At the ML-r2SCAN+rVV10 level, amorphous Si0.54Al0.25Ti0.21O1.88 (remark: a learned potential made the glass) shows a per-atom formation energy of -3.1 eV/atom.
According to ML-r2SCAN+rVV10, amorphous Ge57N43 at 1.802 g/cm³ (remark: a learned potential made the glass) has a per-atom formation energy of 0.1 eV/atom.
At the ML-r2SCAN+rVV10 level, amorphous Ga0.55Te0.15Se0.18S0.12 (remark: a learned potential made the glass) shows a per-atom formation energy of -0.4 eV/atom.
According to ML-r²SCAN, amorphous Fe0.58Cu0.31Co0.11 (remark: a learned potential made the glass) has a per-atom formation energy of 0.1 eV/atom.
At the ML-r2SCAN+rVV10 level, amorphous Sn0.63Al0.15Si0.12Zn0.1O1.82 (remark: a learned potential made the glass) shows a per-atom formation energy of -2.1 eV/atom.
At the ML-r2SCAN+rVV10 level, amorphous aluminum oxynitride (N/(N+O) = 1) (remark: a learned potential made the glass) shows a per-atom formation energy of -1.3 eV/atom.
At the ML-r2SCAN+rVV10 level, amorphous Zr0.83Al0.17O1.92 (remark: a learned potential made the glass) shows a per-atom formation energy of -3.6 eV/atom.
According to ML-r2SCAN+rVV10, amorphous Si43Co40Ge10Zr7 oxynitride with 64% N (remark: a learned potential made the glass) has a per-atom formation energy of -1.3 eV/atom.